Surrogate-model predictions

At the ML-estimated DFT-r2SCAN level, Pd migration by the interstitial mechanism in La2O3 (space group P-3m1) (hexagonal, charge 0) shows a migration barrier of 0.76 eV.
At the ML-estimated DFT-r2SCAN level, Zr migration by the interstitial mechanism in SiC (space group F-43m) (3C, charge 0) shows a migration barrier of 1.68 eV.
At the ML-DFT-r2SCAN level, Fe migration by the interstitial mechanism in GeO2 (space group P42/mnm) (rutile, charge 0) shows a migration barrier of 0.36 eV.
According to ML-predicted DFT-r2SCAN, migration of the Ta interstitial in anatase titania (charge state +2) has a migration barrier of 1.45 eV.
According to ML-estimated DFT-r2SCAN, Cr migration by the interstitial mechanism in Si2N2O (space group Cmc21) (orthorhombic, charge 0) has a migration barrier of 0.51 eV.
At the ML-DFT-HSE06 level, migration of the Si interstitial in zincblende boron monoarsenide (charge state +2) shows a migration barrier of 1.7 eV.
At the ML-estimated DFT-r2SCAN level, migration of the Al interstitial in monoclinic hafnium dioxide (charge state +1) shows a migration barrier of 2.61 eV.
At the estimated DFT-r2SCAN level, migration of the Ga interstitial in tetragonal zirconium oxide (charge state +3) shows a migration barrier of 1.92 eV.
According to surrogate DFT-r2SCAN, migration of the B interstitial in β-gallia (charge state -1) has a migration barrier of 1.62 eV.
According to ML-estimated DFT-HSE06, Mo migration by the interstitial mechanism in AlAs (space group F-43m) (zinc-blende, charge +4) has a migration barrier of 1.91 eV.
According to ML-estimated DFT-HSE06, migration of the Ru interstitial in bulk 2H-molybdenum(IV) sulfide (charge state +2) has a migration barrier of 1.48 eV.
According to surrogate DFT-r2SCAN, Fe migration by the interstitial mechanism in Ge (space group Fd-3m) (diamond-cubic, charge +3) has a migration barrier of 0.64 eV.
According to ML-estimated DFT-HSE06, N migration by the vacancy mechanism in GaP (space group F-43m) (zinc-blende, on P's site, paired with a vacancy of P, charge +1) has a migration barrier of 2.83 eV.
According to ML-predicted DFT-HSE06, Si-vacancy-assisted migration of Si-site vanadium in Si (elemental silicon) (charge state +2) has a migration barrier of 1.85 eV.
At the ML-predicted DFT-r2SCAN level, Zr-vacancy-assisted migration of Zr-site P in rocksalt zirconium mononitride shows a migration barrier of 3.2 eV.
According to ML-DFT-r2SCAN, migration of the vanadium interstitial in ordered zincblende Si0.5Ge0.5 (charge state +1) has a migration barrier of 1.11 eV.
At the ML-estimated DFT-r2SCAN level, migration of the In interstitial in zircon-type ZrSiO4 (charge state +1) shows a migration barrier of 0.17 eV.
According to surrogate DFT-r2SCAN, migration of the P interstitial in bulk 2H-tungsten disulphide (charge state 0) has a migration barrier of 0.88 eV.